# Learned estimates of DFT results for real and hypothetical materials

| Compound | Functional | Remark | Result |
|---|---|---|---|
| In$_{0.125}$Ga$_{0.875}$P/In$_{0.1875}$Ga$_{0.8125}$As$_{0.3125}$P$_{0.6875}$ heterostructure (substrate: GaAs$_{0.375}$P$_{0.625}$(001)) | ML-HSE06 + SOC | this method failed a lab check | valence band step from In$_{0.1875}$Ga$_{0.8125}$As$_{0.3125}$P$_{0.6875}$ to In$_{0.125}$Ga$_{0.875}$P -0.25 eV |
| In0.5625Al0.1875Ga0.25As/InAs0.125P0.875 on In0.5Al0.5As0.0625P0.9375(001) | ML-HSE06 + SOC | this method failed a lab check | valence band step from InAs$_{0.125}$P$_{0.875}$ to In$_{0.5625}$Al$_{0.1875}$Ga$_{0.25}$As 0.29 eV |
| Si$_{0.40625}$Ge$_{0.59375}$/Al$_{0.0625}$Ga$_{0.9375}$P$_{0.875}$Sb$_{0.125}$ heterostructure (substrate: Si$_{0.5}$Ge$_{0.5}$(001)) | ML-HSE06 + SOC | this method failed a lab check | valence band step from Al$_{0.0625}$Ga$_{0.9375}$P$_{0.875}$Sb$_{0.125}$ to Si$_{0.40625}$Ge$_{0.59375}$ 0.36 eV |
| AlAs0.75Sb0.25/Al0.125Ga0.875As0.3125Sb0.6875 on GaSb(001) | ML-HSE06 + SOC | this method failed a lab check | valence band step from Al$_{0.125}$Ga$_{0.875}$As$_{0.3125}$Sb$_{0.6875}$ to AlAs$_{0.75}$Sb$_{0.25}$ -0.53 eV |
| In$_{0.1875}$Al$_{0.3125}$Ga$_{0.5}$As/Al$_{0.9375}$Ga$_{0.0625}$As heterostructure (substrate: In$_{0.375}$Ga$_{0.625}$P(110)) | ML-HSE06 + SOC | this method failed a lab check | valence band step from Al$_{0.9375}$Ga$_{0.0625}$As to In$_{0.1875}$Al$_{0.3125}$Ga$_{0.5}$As 0.47 eV |
| In$_{0.1875}$Ga$_{0.8125}$As/Al$_{0.8125}$Ga$_{0.1875}$As heterostructure (substrate: GaAs(110)) | ML-HSE06 + SOC | this method failed a lab check | valence band step from Al$_{0.8125}$Ga$_{0.1875}$As to In$_{0.1875}$Ga$_{0.8125}$As 0.57 eV |
| Si$_{0.875}$Sn$_{0.125}$/MgS heterostructure (substrate: Zn$_{0.8125}$Mg$_{0.1875}$Se(001)) | ML-HSE06 + SOC | this method failed a lab check | valence band step from MgS to Si$_{0.875}$Sn$_{0.125}$ 2.40 eV |
| In$_{0.25}$Ga$_{0.75}$P/GaAs$_{0.5}$P$_{0.5}$ heterostructure (substrate: GaP(001)) | ML-HSE06 + SOC | this method failed a lab check | valence band step from GaAs$_{0.5}$P$_{0.5}$ to In$_{0.25}$Ga$_{0.75}$P -0.26 eV |
| GaN/In$_{0.0625}$Al$_{0.6875}$Ga$_{0.25}$N heterostructure (substrate: Al$_{0.25}$Ga$_{0.75}$N(0001)) | ML-HSE06 + SOC | this method failed a lab check | valence band step from In$_{0.0625}$Al$_{0.6875}$Ga$_{0.25}$N to GaN 0.43 eV |
| In$_{0.625}$Ga$_{0.375}$Sb/In$_{0.0625}$Al$_{0.9375}$As heterostructure (substrate: Al$_{0.8125}$Ga$_{0.1875}$Sb(001)) | ML-HSE06 + SOC | this method failed a lab check | valence band step from In$_{0.0625}$Al$_{0.9375}$As to In$_{0.625}$Ga$_{0.375}$Sb 0.90 eV |
| GaAs$_{0.25}$Sb$_{0.75}$/MgS heterostructure (substrate: InP(001)) | ML-HSE06 + SOC | this method failed a lab check | valence band step from MgS to GaAs$_{0.25}$Sb$_{0.75}$ 2.54 eV |
| In$_{0.5625}$Al$_{0.4375}$As$_{0.9375}$P$_{0.0625}$/AlP$_{0.3125}$Sb$_{0.6875}$ heterostructure (substrate: GaSb(001)) | ML-HSE06 + SOC | this method failed a lab check | valence band step from AlP$_{0.3125}$Sb$_{0.6875}$ to In$_{0.5625}$Al$_{0.4375}$As$_{0.9375}$P$_{0.0625}$ -0.20 eV |
| In0.3125Ga0.6875As0.5Sb0.5/Zn0.5Mg0.5S0.5Se0.5 on GaAs(110) | ML-HSE06 + SOC | this method failed a lab check | valence band step from Zn$_{0.5}$Mg$_{0.5}$S$_{0.5}$Se$_{0.5}$ to In$_{0.3125}$Ga$_{0.6875}$As$_{0.5}$Sb$_{0.5}$ 2.45 eV |
| In$_{0.25}$Ga$_{0.75}$Sb/Al$_{0.8125}$Ga$_{0.1875}$As$_{0.4375}$Sb$_{0.5625}$ heterostructure (substrate: InAs$_{0.5625}$P$_{0.4375}$(001)) | ML-HSE06 + SOC | this method failed a lab check | valence band step from Al$_{0.8125}$Ga$_{0.1875}$As$_{0.4375}$Sb$_{0.5625}$ to In$_{0.25}$Ga$_{0.75}$Sb 0.77 eV |
| In$_{0.375}$Ga$_{0.625}$As/In$_{0.625}$Al$_{0.1875}$Ga$_{0.1875}$As$_{0.4375}$Sb$_{0.5625}$ heterostructure (substrate: InAs$_{0.6875}$Sb$_{0.3125}$(110)) | ML-HSE06 + SOC | this method failed a lab check | valence band step from In$_{0.625}$Al$_{0.1875}$Ga$_{0.1875}$As$_{0.4375}$Sb$_{0.5625}$ to In$_{0.375}$Ga$_{0.625}$As -0.03 eV |
| Al$_{0.875}$Ga$_{0.125}$As$_{0.8125}$Sb$_{0.1875}$/Al$_{0.8125}$Ga$_{0.1875}$As$_{0.875}$Sb$_{0.125}$ heterostructure (substrate: GaAs(001)) | ML-HSE06 + SOC | this method failed a lab check | valence band step from Al$_{0.8125}$Ga$_{0.1875}$As$_{0.875}$Sb$_{0.125}$ to Al$_{0.875}$Ga$_{0.125}$As$_{0.8125}$Sb$_{0.1875}$ 0.07 eV |